Estimates, from a fitted model

For each compound: ML-estimated band gap [electronvolts]; ML-estimated melting temperature T_m [kelvin]; ML-estimated nanoindentation hardness [GPa]; ML-estimated volume per atom [Å^3]
Ti1.2Zr0.8O3 = 0.74 2141 12.5 11.24
Cu0.92Ga0.08O = 1.60 1326 5.4 10.92
CuAl0.8Ga0.2Te2 = 1.79 1200 2.53 27.0
MnGe2(ClN)2 = 2.92 901 3.37 18.38
K2Eu2Ti3O10 = 2.87 1813 7.8 12.81
Lu0.96Pr0.04PO4 = 8.57 1940 7.9 11.66
Cu0.25Si0.75 = 0.83 1051 8.3 17.20
Lu0.9Er0.1VO4 (space group I41/amd) = 3.75 2032 7.3 12.91
BaBAgSe3 = 2.28 1073 1.84 24.8
KInSeO = 2.50 1143 1.65 24.5
Zn0.92Ca0.08O = 3.29 1908 4.93 12.37
K0.4Cs2.6IrN6O12 = 2.18 623 1.60 15.38
SrVPO2 = 0.43 1780 7.9 14.62
Li3GeO4 = 5.98 1590 4.33 10.20
Ga0.878In0.122As0.09Sb0.91 = 0.59 918 3.98 28.6
ZnAl1.25Ga0.75O4 (space group Fd-3m) = 5.66 2099 13.6 9.77
Na2.5Y0.8Nb0.2Cl6 = 4.21 788 0.91 25.5
Li3.5Al1.5TeO6 = 4.66 1239 4.79 11.29
Li5InO4 = 4.83 1629 4.04 9.73
Na3Ni2SbO6 = 3.02 1731 3.77 10.84
La9VOs3I9Cl3 = 0.61 1296 1.87 34.4
FeGa2.7Al0.3 = 0.39 1042 6.5 15.80
CsSnCl2.5Br0.5 (space group Pm-3m) = 2.55 672 0.58 34.7
AgYTeS4 = 1.81 1009 2.06 23.6